At the ML-r2SCAN with HSE06's shift level, amorphous Si52Al27Mg21 oxide (remark: a learned potential made the glass; this method failed a lab check) shows a predicted Tauc band gap of 6.19 eV.
At the ML-r2SCAN meta-GGA level, cubic W8NbTa8Zr (F-43m) shows a formation energy per atom of -0.04 eV atom⁻¹.
According to ML-r2SCAN meta-GGA, Co solute in Pt at 550 K has a ΔG_seg at grain boundaries of 0.04 eV.
According to ML-r2SCAN+D3, SiAsTeSe glass (atomic ratio Si:As:Te:Se = 2:10:72:16) (remark: a learned potential made the glass) has a predicted band gap (tail states excluded) of 0.97 eV.
At the ML-r2SCAN with hybrid band edges level, amorphous Hf0.7Al0.3O1.85 on InGaP2 (remark: a learned potential made the glass; this method failed a lab check) shows an electron barrier height of 2.18 eV.
According to ML-HSE06 hybrid DFT, interstitial H in Sr2GaSbO6 (I4/m) (remark: further charges may be stable) has an ε(+/0) − Ev of 3.23 eV.
According to ML-r2SCAN+rVV10, monoclinic GaAuTeS (Cc) has a formation energy per atom of -0.33 eV atom⁻¹.
According to ML-r2SCAN+rVV10 with HSE06 band edges, In vacancy in FeIn2Te4 (I-42m) (remark: further charges may be stable) has an ε(0/-) − Ev of 0.35 eV.